Estimated by a model fitted to DFT

I-42d CuPN2(101) on P42/mnm MgH2(100) | surrogate r2SCAN+rVV10 | work of separation per unit area 1.82 J/m2
Mo3Te4(01-12)/TaN(10-10) (P-62m) stack | surrogate r2SCAN+rVV10 | work of separation per unit area 1.71 J/m2
P63mc Ru7B3(10-10) on R-3m RbHoO2(10-14) | surrogate r2SCAN+rVV10 (remark: this method failed a lab check: work of separation) | work of separation per unit area 1.59 J/m2
NiB(010)/Co2B(110) stack | surrogate r2SCAN+rVV10 | work of separation per unit area 4.29 J/m2
MoSi2(110)/Zr3Al3C5(0001) stack | surrogate r2SCAN+rVV10 | work of separation per unit area 2.82 J/m2
HoTl(110)/CrO2(110) stack | surrogate r2SCAN+rVV10 | work of separation per unit area 3.55 J/m2
BaMoO3(100)/TaIr3(111) stack | surrogate r2SCAN+rVV10 | work of separation per unit area 2.79 J/m2
SrTl(100)/BiCuS2(001) stack | surrogate r2SCAN+rVV10 (remark: this method failed a lab check: work of separation) | work of separation per unit area 2.27 J/m2
Fm-3m Rh(110) on F-43m AlP(100) | surrogate r2SCAN+rVV10 (remark: this method failed a lab check: work of separation) | work of separation per unit area 4.12 J/m2
CuS(0001)/NaH(100) stack | surrogate r2SCAN+rVV10 (remark: this method failed a lab check: work of separation) | work of separation per unit area 0.87 J/m2
I4/mcm Co2B(110) on Im-3m Ta(110) | surrogate r2SCAN+rVV10 | work of separation per unit area 5.18 J/m2
AuZn(111)/Se(10-10) stack | surrogate r2SCAN+rVV10 (remark: this method failed a lab check: work of separation) | work of separation per unit area 1.02 J/m2
TiN(100)/Au(110) stack | surrogate r2SCAN+rVV10 | work of separation per unit area 1.57 J/m2
Pbcn BiVO4(001) on Pmc21 ScAlN2(100) [wurtzite (11-20)] | surrogate r2SCAN+rVV10 | work of separation per unit area 2.28 J/m2
NdRhO3(100)/Si(110) stack | surrogate r2SCAN+rVV10 | work of separation per unit area 3.26 J/m2
Ag(111)/HfIr3(111) stack | surrogate r2SCAN+rVV10 | work of separation per unit area 3.31 J/m2